Output of a DFT surrogate (not calculations)

Ba2Cu3ZnPb4 (P-4m2) / ML-r2SCAN meta-GGA / D(EF) 0.38 per eV per atom
CaIrGa3 (P4/nmm) / ML-r2SCAN meta-GGA / D(EF) 0.40 per eV per atom
LaTi3Sb2P2 (P3m1) / ML-r2SCAN meta-GGA / D(EF) 0.53 per eV per atom
Eu2NiN (Cmcm) / ML-r2SCAN meta-GGA / D(EF) 0.9 per eV per atom
CaPtPdAl (F-43m) / ML-r2SCAN meta-GGA / D(EF) 0.42 per eV per atom
CdGeBi2 (I-42d) / ML-r2SCAN meta-GGA / D(EF) 0.07 per eV per atom
NiGa9Cd2 (P-62m) / ML-r2SCAN meta-GGA / D(EF) 0.33 per eV per atom
LuCrIn4 (Cmcm) / ML-r2SCAN meta-GGA / D(EF) 0.35 per eV per atom
Al5Mn4Ru (P4/mmm) / ML-r2SCAN meta-GGA / D(EF) 0.41 per eV per atom
AgRh3Si2 (Pmc21) / ML-r2SCAN meta-GGA / D(EF) 0.42 per eV per atom
Ca19Li8N7 (Fm-3m) / ML-r2SCAN meta-GGA / D(EF) 0.31 per eV per atom
Ba3Ag7Sn4 (C2/m) / ML-r2SCAN meta-GGA / D(EF) 0.38 per eV per atom